| Crystal | Space group | Case | Theory | Remark | Result |
|---|---|---|---|---|---|
| Cs8SnAs4 | Fd-3m | (111) slab | ML-r2SCAN+rVV10 | - | ionization potential (IP) 1.8 eV |
| K8LiNp4Ag3S16 | P2/m | - | ML-r2SCAN | - | shear modulus of elasticity 16 GPa |
| ScSe (100)/Y2SiO5 (11-1) | - | - | ML-r2SCAN+rVV10 with HSE06 band edges | this method failed a lab check | Schottky barrier height for electrons 1.4 eV |
| junction between AgNbO3 and YLuO3, pseudomorphic on BaTiO3(001) | - | - | an ML model of a dielectric-dependent hybrid + SOC | this method failed a lab check | hole barrier from the first layer into the second layer 0.4 eV |
| NaCaWReO8 | I-4 | - | ML-r2SCAN | - | compression modulus 57 GPa |
| Sc4MgCu3 | Im-3m | - | ML-r2SCAN | - | plasma frequency ω_p 3.9 eV |
| Ba7Al7Co2Cu14Rh | C2/c | - | ML-r2SCAN | without LO-TO splitting | ω_max(Γ) 336 cm-1 |
| Sc4CS3 | C2/m | - | ML-HSE06 | - | estimated band gap E_g 0.0 eV |